{"formula": "Mg4AlPtSr2", "sg": "Amm2", "xc": "ML-DFT (r2SCAN)", "reflectivity at the dip wavelength [%]": 55}
{"formula": "Rh5Ir", "sg": "Imma", "xc": "ML-DFT (r2SCAN)", "reflectivity at the dip wavelength [%]": 75}